# Estimates from a network trained on simulations for known or invented materials

an ML model of the study of a defect (r²SCAN+rVV10, against HSE06's band edges) gives an Al_i center in Zn3BePoTe3 (R3m) (remark: further charges may be stable) a defect formation energy at mid-gap under the most favorable growth conditions of 3.3 eV. ML-r²SCAN+rVV10 with HSE06 band edges gives an O_Se center in HfSe2 (P-3m1) (in the growth that favours it most) (remark: further charges may be stable) a defect formation enthalpy with the Fermi energy at midgap of 0.6 eV. ML-r²SCAN+rVV10 with HSE06 band edges predicts that a Ga_i center in GaTe2Se (P-1) (in the growth that favours it most) (remark: further charges may be stable) has a defect formation enthalpy with the Fermi energy at midgap of 1.4 eV. an ML model of the study of a defect (r²SCAN, against HSE06's band edges, with one trapped carrier's self-interaction removed) predicts that a Cs_i center in Na2CdSnO4 (P2/m) (remark: further charges may be stable) has a defect formation energy at mid-gap under the most favorable growth conditions of 4.7 eV. ML-r²SCAN+rVV10 with HSE06 band edges predicts that Eu on Rb's site in Rb7NbAs4 (Pmn21) (in the growth that favours it most) (remark: further charges may be stable) has a defect formation enthalpy with the Fermi energy at midgap of 0.4 eV. an ML model of the study of a defect (r²SCAN, against HSE06's band edges) gives interstitial Ni in Bi12SnO20 (I23) (remark: further charges may be stable) a defect formation energy at mid-gap under the most favorable growth conditions of 1.2 eV. an ML model of the study of a defect (r²SCAN+rVV10, against HSE06's band edges) predicts that a Mg_i center in Ag2In2Se3S (C2) (remark: further charges may be stable) has a defect formation energy at mid-gap under the most favorable growth conditions of 1.9 eV. ML-r²SCAN+rVV10 with HSE06 band edges predicts that interstitial Ga in RbGaTe2 (I-42d) (in the growth that favours it most) (remark: further charges may be stable) has a defect formation enthalpy with the Fermi energy at midgap of 1.8 eV. ML-r²SCAN with HSE06 band edges predicts that a H_i center in Ir2S3 (Pbcn) (in the growth that favours it most) (remark: further charges may be stable) has a defect formation enthalpy with the Fermi energy at midgap of 2.0 eV. an ML model of the study of a defect (r²SCAN+rVV10, against HSE06's band edges) gives O on As's site in Cs2NaAs7 (P21/c) (remark: further charges may be stable) a defect formation energy at mid-gap under the most favorable growth conditions of 1.7 eV. an ML model of the study of a defect (r²SCAN, against HSE06's band edges) gives a H_i center in YScZn2P2O2 (R3m) (remark: further charges may be stable) a defect formation energy at mid-gap under the most favorable growth conditions of 0.9 eV. ML-r²SCAN+rVV10 with HSE06 band edges gives Pr on Mg's site in MgS (F-43m) (in the growth that favours it most) (remark: further charges may be stable) a defect formation enthalpy with the Fermi energy at midgap of 0.6 eV. ML-r²SCAN with HSE06 band edges predicts that H vacancy in NaZn2(HPO4)(PO4) (P-1) (in the growth that favours it most) (remark: further charges may be stable) has a defect formation enthalpy with the Fermi energy at midgap of 0.5 eV. ML-r²SCAN+rVV10 with HSE06 band edges gives a Na_Cd center in Cd4SeS3 (Pmn21) (in the growth that favours it most) (remark: further charges may be stable) a defect formation enthalpy with the Fermi energy at midgap of 0.7 eV. ML-r²SCAN with HSE06 band edges predicts that a v_F center in BaHfF6 (Cmme) (in the growth that favours it most) (remark: further charges may be stable) has a defect formation enthalpy with the Fermi energy at midgap of -1.8 eV. ML-r²SCAN with HSE06 band edges gives a Na_Th center in Na2ThMoO6 (Cmc21) (in the growth that favours it most) (remark: further charges may be stable) a defect formation enthalpy with the Fermi energy at midgap of 2.9 eV. ML-r²SCAN with HSE06 band edges predicts that Se vacancy in CaAgInSe3 (Cm) (in the growth that favours it most) (remark: further charges may be stable) has a defect formation enthalpy with the Fermi energy at midgap of 1.7 eV. an ML model of the study of a defect (r²SCAN+rVV10, against HSE06's band edges) predicts that a S_i center in As2Te2Se (R-3m) (remark: further charges may be stable) has a defect formation energy at mid-gap under the most favorable growth conditions of 1.6 eV. ML-r²SCAN with HSE06 band edges predicts that interstitial Si in Ba2SiO4 (Pna21) (in the growth that favours it most) (remark: further charges may be stable) has a defect formation enthalpy with the Fermi energy at midgap of 3.1 eV. ML-r²SCAN with HSE06 band edges gives a Li_Zn center in ZnF2 (Fm-3m) (in the growth that favours it most) (remark: further charges may be stable) a defect formation enthalpy with the Fermi energy at midgap of -0.6 eV. ML-r²SCAN with HSE06 band edges predicts that a Cl_O center in Ca2Hf7O16 (R-3) (in the growth that favours it most) (remark: further charges may be stable) has a defect formation enthalpy with the Fermi energy at midgap of 1.1 eV. an ML model of the study of a defect (r²SCAN, against HSE06's band edges) gives a Mg_Al center in Cd2AlO2N (Cmc21) (remark: further charges may be stable) a defect formation energy at mid-gap under the most favorable growth conditions of 2.1 eV. ML-r²SCAN with HSE06 band edges predicts that a Sr_Ba center in BaF2 (Pnma) (in the growth that favours it most) (remark: further charges may be stable) has a defect formation enthalpy with the Fermi energy at midgap of -0.1 eV. ML-r²SCAN with HSE06 band edges gives a Sn_i center in Sr2SnO4 (P21/c) (in the growth that favours it most) (remark: further charges may be stable) a defect formation enthalpy with the Fermi energy at midgap of 2.1 eV. ML-r²SCAN with HSE06 band edges gives Ti on Ta's site in Sr4Ta2O9 (P63/m) (in the growth that favours it most) (remark: further charges may be stable) a defect formation enthalpy with the Fermi energy at midgap of 0.1 eV. ML-r²SCAN with HSE06 band edges gives an Al_Sb center in TcCu2SbS4 (P-31m) (in the growth that favours it most) (remark: further charges may be stable) a defect formation enthalpy with the Fermi energy at midgap of 1.0 eV. ML-r²SCAN+rVV10 with HSE06 band edges gives a H_i center in NaSrBiSe3 (P21/m) (in the growth that favours it most) (remark: further charges may be stable) a defect formation enthalpy with the Fermi energy at midgap of 1.4 eV. ML-r²SCAN with HSE06 band edges predicts that Hf vacancy in Mg2HfTiO6 (P4mm) (in the growth that favours it most) (remark: further charges may be stable) has a defect formation enthalpy with the Fermi energy at midgap of 4.1 eV. ML-r²SCAN with HSE06 band edges gives an Y_Sr center in BaSrPb (Pnma) (in the growth that favours it most) (remark: further charges may be stable) a defect formation enthalpy with the Fermi energy at midgap of 0.0 eV. ML-r²SCAN+rVV10 with HSE06 band edges gives a Nb_Mo center in K2MoS4 (Pnma) (in the growth that favours it most) (remark: further charges may be stable) a defect formation enthalpy with the Fermi energy at midgap of 1.0 eV. ML-r²SCAN with HSE06 band edges predicts that Cd vacancy in ZnCdSe2 (Pna21) (in the growth that favours it most) (remark: further charges may be stable) has a defect formation enthalpy with the Fermi energy at midgap of 1.4 eV. an ML model of the study of a defect (r²SCAN+rVV10, against HSE06's band edges) gives a F_Se center in MgSe (P63/mmc) (remark: further charges may be stable) a defect formation energy at mid-gap under the most favorable growth conditions of 0.5 eV.